Approximate values: calculated results with some random noise added.

The entry for Te in place of Ge or Si at the interface of Si0.5Ge0.5 on Si(111) (0.65×10¹⁴ per cm²) (remark: the alloy is an ordered stand-in) records the approximate r²SCAN segregation energy (from the interior of Si0.5Ge0.5) as about 0.0 eV.
If approximate r²SCAN is used for the silicon-silicon pair (Si_N–Si_N) in beta-trisilicon tetranitride (remark: Si_N–Si_N(-4) may not be converged; some electrons of Si_N–Si_N(-4) may be the host's own), the resulting transition level above valence band (-2/-4) is 5.3 eV.
For the tin-strontium pair (Sn_Hf–Sr_Hf) in m-hafnium(IV) oxide (remark: some electrons of Sn_Hf–Sr_Hf(-4) may be the host's own), the approximate HSE06 transition level above valence band (-2/-4) is about 4.85 eV.
For reference, the approximate HSE06 binding energy (positive if they attract) (Fermi level at the conduction band's bottom) for the titanium-vacancy pair (Ti_Mg–V_Mg) in rock-salt magnesium monoxide is 0.73 eV.
Entry for the BiOCl/HfS2 vdW heterojunction: approximate r²SCAN+rVV10 with HSE06 band edges electron barrier from the lower sheet into the upper = about 0.0 eV.
